Approximate values from a learned model for possibly hypothetical materials (not first-principles results).

| Crystal | Theory | Remark | Result |
|---|---|---|---|
| non-crystalline As49Sb31Se20 | ML-r²SCAN+D3 | a learned potential made the glass | predicted gap without tail states 1.1 eV |
| non-crystalline Si0.48Al0.47Ta0.05O1.11N0.45 | ML-HSE06 | a learned potential made the glass | predicted gap with tail states 4.3 eV |
| non-crystalline Ge0.78Ta0.17Ti0.05O1.84N0.16 | ML-HSE06 | a learned potential made the glass | predicted gap with tail states 4.1 eV |
| non-crystalline Si0.58Al0.39Y0.03O1.39N0.27 | ML-HSE06 | a learned potential made the glass | predicted gap with tail states 4.8 eV |
| amorphous Si76Y20La4 oxynitride with 37% N | ML-r²SCAN | a learned potential made the glass | predicted gap with tail states 3.5 eV |
| amorphous Mg64Si28Sr8 oxide | ML-r²SCAN | a learned potential made the glass | predicted gap with tail states 4.0 eV |
| non-crystalline Se41As33Ge17Te9 | ML-r²SCAN+D3 | a learned potential made the glass | predicted gap without tail states 1.5 eV |
| non-crystalline Te49Sb26Si25 | ML-r²SCAN+D3 | a learned potential made the glass | predicted gap without tail states 1.2 eV |
| non-crystalline Al0.52Si0.36Ta0.12O1.45N0.24 | ML-HSE06 | a learned potential made the glass | predicted gap with tail states 4.3 eV |
| non-crystalline SiO2-Al2O3-SrO (17.6 mol% Al2O3 and 10.6 mol% SrO, balance SiO2) | ML-r²SCAN | a learned potential made the glass | predicted gap with tail states 4.6 eV |
| non-crystalline SiO2-Sc2O3 (33.3 mol% Sc2O3, balance SiO2) | ML-HSE06 | a learned potential made the glass | predicted gap with tail states 5.6 eV |
| non-crystalline S60As29Si11 | ML-HSE06 | a learned potential made the glass | predicted gap without tail states 2.9 eV |
| amorphous Si59Be37Y4 oxynitride with 20% N | ML-r²SCAN | a learned potential made the glass | predicted gap with tail states 3.8 eV |
| non-crystalline Si0.66Al0.28Sc0.06O1.01N0.55 | ML-HSE06 | a learned potential made the glass | predicted gap with tail states 4.3 eV |
| Si₀.₄₆Ta₀.₃La₀.₂₄O₁.₀₁₅N₀.₆₇₇ glass | ML-r²SCAN | a learned potential made the glass | predicted gap with tail states 2.7 eV |
| non-crystalline SiO2-MgO-Y2O3-Sc2O3 (33.8 mol% MgO, 14.4 mol% Y2O3 and 10.6 mol% Sc2O3, balance SiO2) | ML-HSE06 | a learned potential made the glass | predicted gap with tail states 5.5 eV |
| non-crystalline Ti55Se33As9S3 | ML-r²SCAN+D3 | a learned potential made the glass | predicted gap without tail states 2.3 eV |
| non-crystalline Te44As18Se16Sb11Si11 | ML-r²SCAN+D3 | a learned potential made the glass | predicted gap without tail states 1.3 eV |
| non-crystalline AlO0.96N0.36 | ML-r²SCAN | a learned potential made the glass | predicted gap with tail states 3.1 eV |
| non-crystalline As68S28Se4 | ML-r²SCAN+D3 | a learned potential made the glass | predicted gap without tail states 1.6 eV |
| amorphous Si46La41Al13 oxynitride with 6% N | ML-HSE06 | a learned potential made the glass | predicted gap with tail states 5.1 eV |
| non-crystalline As33Te31Si24Se12 | ML-r²SCAN+D3 | a learned potential made the glass | predicted gap without tail states 1.4 eV |
| non-crystalline Ta2O5-SiO2-Al2O3 (33.6 mol% Ta2O5 and 6.3 mol% Al2O3, balance SiO2) | ML-r²SCAN | a learned potential made the glass | predicted gap with tail states 3.8 eV |
| amorphous As49Sn8S18Si25 | ML-HSE06 | a learned potential made the glass | predicted gap without tail states 1.8 eV |
| amorphous Si61Al34Ta5 oxide | ML-r²SCAN | a learned potential made the glass | predicted gap with tail states 4.3 eV |
| amorphous Ti69As16Sr15 oxynitride with 21% N | ML-r²SCAN | a learned potential made the glass | predicted gap with tail states 2.4 eV |
| non-crystalline Se48Ge25As14Te8Ga5 | ML-HSE06 | a learned potential made the glass | predicted gap without tail states 1.9 eV |
| non-crystalline Te43S21As16Ga16Ge4 | ML-HSE06 | a learned potential made the glass | predicted gap without tail states 1.6 eV |
| non-crystalline As56S37Sb7 | ML-r²SCAN+D3 | a learned potential made the glass | predicted gap without tail states 1.6 eV |
| non-crystalline Y0.55Si0.45O0.97N0.5 | ML-r²SCAN | a learned potential made the glass | predicted gap with tail states 3.4 eV |
| non-crystalline Si0.67Sr0.33O1.21N0.3 | ML-HSE06 | a learned potential made the glass | predicted gap with tail states 4.4 eV |
| non-crystalline Te72Sb18As7Se3 | ML-r²SCAN+D3 | a learned potential made the glass | predicted gap without tail states 0.9 eV |